## SiGa on amorphous ZrO2
ML-DFT-r2SCAN results
remark: a learned potential made the glass
unrelaxed W_sep: 1.53 J/m2

## amorphous SiO₂ with a NiRu metal gate
ML-DFT-r2SCAN results
remark: a learned potential made the glass; this method failed a lab check
effective gate work function φm,eff: 4.35 eV

## LaZn(111) on CaS(100)
ML-r2SCAN+rVV10 with HSE06 band edges results
remark: this method failed a lab check
barrier height ΦBn: 0.44 eV

## InGaP₂(112) [zincblende (110)] deposited on hexagonal CdS(101̄0)
ML-r2SCAN+rVV10 results
remark: this method failed a lab check
work of separation: 0.68 J/m2

## monolayer arsenene on Mg(0001)
ML-r2SCAN+rVV10 with HSE06 band edges results
remark: this method failed a lab check
barrier height ΦBn: 0.56 eV

## Ga(010) on top of Ti-terminated TiB₂(0001)
ML-r2SCAN+rVV10 results
remark: this method failed a lab check
work of separation: 3.80 J/m2

## Zr5Al7FeNi7Rh7 in Pnma
ML-DFT-r2SCAN results
plasma frequency ωp: 2.02 eV

## La₄Pt₂Bi(110) slab in I4̄2d, No. 122
ML-DFT-r2SCAN results
E_vac − EF: 2.94 eV

## Al₁₁Fe₂Ag₂ in Cm, No. 8, Al vacancy migration, path: the easiest
ML-r2SCAN on a learned potential's paths results
migration energy: 0.46 eV

## K3Ce2AcS6 in C2/m
ML-DFT-HSE06 results
estimated electronic band gap: 3.24 eV

## amorphous As70Al30 oxide
an ML model of a learned potential results
density ρ: 3.28 g/cm³

## monolayer PbI2 on Ru(10-11)
ML-r2SCAN+rVV10 results
unrelaxed work of adhesion: 1.14 J/m2

## junction between InGaAs (81.25% In) and InAlAs (50% In) on InP(110)
ML-HSE06+SOC results
remark: this method failed a lab check
conduction band step from In₀.₈₁₂₅Ga₀.₁₈₇₅As to In₀.₅Al₀.₅As: 0.58 eV

## Y3Zn3SbSi2O14 in P321
ML-DFT-HSE06 results
estimated electronic band gap: 5.21 eV

## amorphous ScYO₃ deposited on Si₃Ge
ML-r2SCAN with hybrid band edges results
remark: a learned potential made the glass; this method failed a lab check
electron barrier height: 1.96 eV

## In4Bi8O15(PO4)2 in P321
ML-r2SCAN+rVV10 results
shear modulus μ: 33.7 GPa

## Mn₁₁Fe₂Co₂₅(001) slab in P1̄, No. 2
ML-r2SCAN+rVV10 results
E_vac − EF: 4.44 eV

## Pt₂Te₂Se in P2/c, No. 13
ML-r2SCAN+rVV10 results
plasma frequency ωp: 3.15 eV

## Al₃Sc(111) on top of ZnF₂(110)
ML-r2SCAN+rVV10 with HSE06 band edges results
barrier height ΦBn: 1.02 eV

## CaY2ZrO6 in R3, N on O's site
ML-r2SCAN with HSE06 band edges results
remark: further charges may be stable
trap level Et − Ev (+1/0): 1.84 eV

## FrPu₄TlF₁₆ in I4̄, No. 82
ML-r2SCAN+U results
estimated electronic band gap: 1.25 eV

## CrB/β-Ga₂O₃(001) interface
ML-r2SCAN with HSE06 band edges results
remark: this method failed a lab check
barrier height ΦBn: 0.41 eV

## Ru₂Ni₅Ir₂ in P1̄, No. 2
ML-DFT-r2SCAN results
estimated electronic band gap: 0.00 eV

## glassy YAlHfOx (Y:Al:Hf = 51:26:23)
ML-r2SCAN with HSE06's shift results
remark: a learned potential made the glass; this method failed a lab check
estimated Tauc gap: 5.62 eV